Estimated by a model fitted to DFT

{"formula": "alpha-aluminium oxide", "case": "Se-for-O substitution paired with an Y-for-Al substitution", "xc": "ML-DFT-HSE06", "remark": "shallow levels aren't counted", "transition level above valence band (+2/+1) [eV]": 1.59}
{"formula": "4H-carborundum", "case": "F interstitial paired with a Fe interstitial", "xc": "ML-DFT-HSE06", "remark": "shallow levels aren't counted", "transition level above valence band (+2/+1) [eV]": 0.17}
{"formula": "HfO2", "sg": "Pca21", "case": "W on Hf's site next to Zr on Hf's site", "xc": "ML-estimated DFT-HSE06", "remark": "shallow levels aren't counted", "transition level above valence band (0/-1) [eV]": 4.83}
{"formula": "HfZrO4", "sg": "Pc", "case": "In on Zr's site next to Re on Hf's site, an ordered alloy", "xc": "ML-predicted DFT-HSE06", "remark": "shallow levels aren't counted", "transition level above valence band (+2/+1) [eV]": 2.51}